Machine-learning estimates, not calculations

At the estimated r2SCAN+rVV10 level, Pm-3m ScPd3(111) on I41/amd Sn(100) shows an interface separation energy of 2.41 J m⁻².
According to estimated r2SCAN+rVV10, a Pm-3m PrMg (100)/Fm-3m YB<sub>12</sub> (110) junction has an interface separation energy of 3.53 J m⁻².
According to estimated r2SCAN+rVV10, an I4<sub>1</sub>md NbAs (103)/P-3m1 Ag<sub>2</sub>F (01-11) junction has an interface separation energy of 1.38 J m⁻².
According to estimated r2SCAN+rVV10, a Fd-3m Bi<sub>2</sub>Ru<sub>2</sub>O<sub>7</sub> (111)/R-3m BaSiF<sub>6</sub> (11-20) junction (remark: this method failed a lab check: work of separation) has an interface separation energy of 0.52 J m⁻².
According to estimated r2SCAN+rVV10, an Ibam SiSe<sub>2</sub> (110)/I4/m Ga<sub>2</sub>Te<sub>5</sub> (121) junction has an interface separation energy of 0.22 J m⁻².
At the estimated r2SCAN+rVV10 level, a P6<sub>3</sub>mc MoN (10-10)/Pm-3m ThRh<sub>3</sub> (100) junction shows an interface separation energy of 4.26 J m⁻².
According to estimated r2SCAN+rVV10, a P6<sub>3</sub>/m LaBr<sub>3</sub> (10-10)/R-3m B<sub>6</sub>O (0001) junction has an interface separation energy of 0.5 J m⁻².
At the estimated r2SCAN+rVV10 level, I4/mmm HfH2(101) on Fm-3m Ir(111) shows an interface separation energy of 4.07 J m⁻².
According to estimated r2SCAN+rVV10, an I-42d CuGaS<sub>2</sub> (103)/C2/c Y<sub>2</sub>MoO<sub>6</sub> (110) junction has an interface separation energy of 1.02 J m⁻².
According to estimated r2SCAN+rVV10, a Fm-3m Co<sub>2</sub>MnAl (100)/Pmc2<sub>1</sub> AlInN<sub>2</sub> (100) [wurtzite (11-20)] junction (remark: this method failed a lab check: work of separation) has an interface separation energy of 2.97 J m⁻².
According to estimated r2SCAN+rVV10, I41/a CaMoO4(001) on Cmcm Gd3NbO7(010) has an interface separation energy of 1.35 J m⁻².
According to estimated r2SCAN+rVV10, P-31m PbSb2O6(10-12) on Pm-3m Rb3AuO(100) has an interface separation energy of 1.29 J m⁻².